Estimated by a model fitted to DFT

formula	space group	system	theory	migration barrier [eV]
4H-silicon carbide	-	diffusion of interstitial Ti, 1+ charge state	estimated r²SCAN	3.03
zinc-blende ZnTe	-	diffusion of interstitial Co, neutral charge state	surrogate r²SCAN	0.33
zinc-blende cadmium telluride	-	diffusion of interstitial Ca, 2+ charge state	ML-predicted r²SCAN	0.97
bcc niobium	-	Nb-vacancy-assisted migration of Nb-site Ga	ML-predicted r²SCAN	0.98
rock-salt magnesium oxide	-	diffusion of interstitial Ge, 4+ charge state	ML-estimated r²SCAN	2.68
wurtzite aluminum nitride	-	diffusion of interstitial Sc, 1+ charge state	ML-predicted r²SCAN	1.88
GeO2	P3121	B migration by the interstitial mechanism, α-quartz, charge +3	estimated r²SCAN	0.75
fluorite-type cobalt disilicide	-	Si-vacancy-assisted migration of Si-site Mo	ML-estimated r²SCAN	2.02
ordered zinc-blende As₂GaIn	-	diffusion of interstitial Ag, 2+ charge state	ML-r²SCAN	0.58
Si2N2O	Cmc21	Ga migration by the vacancy mechanism, orthorhombic, on N's site, paired with a vacancy of N, charge -1	estimated r²SCAN	4.28
diamond-cubic carbon	-	diffusion of interstitial Zn, 2+ charge state	ML-estimated HSE	0.92
YF3	Pnma	N migration by the interstitial mechanism, orthorhombic, charge +3	surrogate HSE	1.14
fcc gold	-	Au-vacancy-assisted migration of Au-site Cr	estimated r²SCAN	0.48
tetragonal tin monoxide	-	diffusion of interstitial C, neutral charge state	estimated r²SCAN	1.3
Si	Fd-3m	vanadium migration by the interstitial mechanism, diamond-cubic, charge -1	ML-r²SCAN	1.44
HfZrO4	Pc	Ar migration by the interstitial mechanism, ordered ferroelectric, charge 0	estimated r²SCAN	1.54
TiO2	P42/mnm	Mn migration by the interstitial mechanism, rutile, charge 0	ML-estimated HSE	0.81
wurtzite zinc oxide	-	Zn-vacancy-assisted migration of Zn-site Sn, 2- charge state	estimated HSE	1.46
Ge	Fd-3m	Hf migration by the interstitial mechanism, diamond-cubic, charge +1	estimated r²SCAN	1.77
bixbyite scandium oxide	-	Sc-vacancy-assisted migration of Sc-site Cd, 4- charge state	surrogate HSE	2.47
corundum alumina	-	diffusion of interstitial Cr, 2+ charge state	estimated HSE	3.72
rhombohedral lithium tantalate	-	diffusion of interstitial In, 3+ charge state	ML-predicted r²SCAN	2.35
AlAs	F-43m	Sr migration by the vacancy mechanism, zinc-blende, on Al's site, paired with a vacancy of Al, charge -4	estimated r²SCAN	2.28
β-silicon nitride	-	N-vacancy-assisted migration of N-site C, neutral charge state	estimated r²SCAN	4.98
tetragonal zirconia	-	diffusion of interstitial Ga, 1- charge state	estimated r²SCAN	1.25
polar orthorhombic hafnium oxide	-	diffusion of interstitial Au, 1+ charge state	surrogate r²SCAN	1.28
ZnSe	F-43m	Ge migration by the interstitial mechanism, zinc-blende, charge +4	estimated r²SCAN	1.61
zinc-blende gallium arsenide	-	As-vacancy-assisted migration of As-site C, neutral charge state	ML-r²SCAN	2.64
C54 titanium disilicide	-	Ti-vacancy-assisted migration of Ti-site Br	ML-r²SCAN	3.76
zircon-type ZrSiO₄	-	diffusion of interstitial Pd, 2+ charge state	ML-estimated HSE	0.88
hexagonal lanthanum oxide	-	O-vacancy-assisted migration of O-site Cl, 3+ charge state	ML-r²SCAN	1.28
zinc-blende boron nitride	-	diffusion of interstitial Ge, 2- charge state	ML-predicted HSE	2.47